Read every value below as a machine-learned estimate of what the stated method would give, not as a calculation or measurement. Some random noise has been added.

For the dopant segregation energy (positive if the dopant prefers the semiconductor interior to every interface site) of an interstitial Na atom at the interface that Si (110) forms with IrO₂ (remark: an idealized interface), estimated r2SCAN meta-GGA yields -2.5 eV.
Entry for the ScNiGa₂/Si (100) interface with a single In atom replacing Si (remark: an idealized interface): estimated r2SCAN meta-GGA segregation energy (best interface site versus semiconductor bulk, negative values favour pile-up) = -1.8 eV.
As for one Mn atom in an interstitial position in the interfacial region of SrSi/SiGe (110) (remark: an idealized interface), the interfacial segregation energy (energy at the preferred interface site, taking the semiconductor interior as zero) with estimated r2SCAN meta-GGA comes out at -1.3 eV.
Estimated r2SCAN meta-GGA interface segregation energy (lowest-energy interface site minus semiconductor bulk site) for In on the Si sublattice at the boundary between Si (110) and a film of Hf (hcp) (remark: an idealized interface): -1.3 eV.
Evaluating the bulk-to-interface transfer energy (dopant energy at the best interface site minus that in the semiconductor) for one Co atom in an interstitial position at the boundary between Si (111) and a film of Nb₃In (relaxed from COD 1538629) (remark: an idealized interface) with estimated r2SCAN meta-GGA gives -2.25 eV.
Checked the estimated r2SCAN meta-GGA bulk-to-interface segregation energy for an extra vanadium atom between lattice sites located at the Si (111)/Nb₃In boundary (remark: an idealized interface) and got -2.61 eV.
With exchange and correlation described by estimated r2SCAN meta-GGA, the interface segregation energy (lowest-energy interface site minus semiconductor bulk site) for an interstitial Au atom at an interface site in the Ir/Si (111) stack (remark: an idealized interface) is -2.1 eV.
System: one Se atom in place of a host Si atom at the buried interface of Mo₃Ge-covered Si (100) (remark: an idealized interface); functional: estimated r2SCAN meta-GGA; segregation energy (negative when the best interface site is more stable than a site inside the semiconductor): -2.6 eV.
Evaluating the interface segregation energy (lowest-energy interface site minus semiconductor bulk site) for one C atom in an interstitial position at the buried interface of LaIr₅-covered Si (111) (remark: an idealized interface) with estimated r2SCAN meta-GGA gives about -2.0 eV.
For the segregation energy per dopant atom of an extra Ta atom between lattice sites located at the Si (111)/Rh (fcc) boundary (remark: an idealized interface), estimated r2SCAN meta-GGA yields about -1.48 eV.
Estimated interfacial dopant segregation energy for Ga occupying one Si site located at the Si (100)/NbS boundary (remark: an idealized interface) (estimated r2SCAN meta-GGA): -1.5 eV.
In estimated r2SCAN meta-GGA, the energy of segregation (dopant at the optimal interface site minus dopant in the semiconductor) associated with interstitial F at the SiGe (100) face beneath a layer of Y₂O₃ (remark: an idealized interface; a learned potential made the glass) is -2.25 eV.
Here the best-site segregation energy (interface minus semiconductor interior) for the Sn_Si substitutional defect at the Au/Si (110) interface (remark: an idealized interface) is given by estimated r2SCAN meta-GGA as 0.1 eV.
For the segregation energy per atom (most stable interface position minus a position inside the semiconductor) for the B_Si substitutional defect at the SiGe (100) face beneath a layer of Pt (remark: an idealized interface), the estimated r2SCAN meta-GGA value is -0.1 eV.
System: Hf₀.₇Al₀.₃O₁.₅₉N₀.₁₈ on SiGe (100) with one Ni atom in an interstitial position at the interface (remark: an idealized interface; a learned potential made the glass); functional: estimated r2SCAN meta-GGA; segregation energy per atom (most stable interface position minus a position inside the semiconductor): -0.3 eV.
Note that the estimated r2SCAN meta-GGA solute segregation energy (energy with the dopant at its preferred interface site less that with it in the semiconductor) for interstitial Ag at the interface of SrSi on SiGe (110) (remark: an idealized interface) is about -2.0 eV.
Turning to an extra Zn atom between lattice sites sitting between the Y₂In film and the SiGe (100) surface (remark: an idealized interface), the estimated r2SCAN meta-GGA solute segregation energy (energy with the dopant at its preferred interface site less that with it in the semiconductor) amounts to about -2.58 eV.
With the estimated r2SCAN meta-GGA functional, the interface segregation energy (referenced to the dopant inside the semiconductor, negative if the best interface site attracts it) for the Mo (bcc)/SiGe (110) heterointerface hosting an interstitial Cu atom (remark: an idealized interface) works out to -2.29 eV.
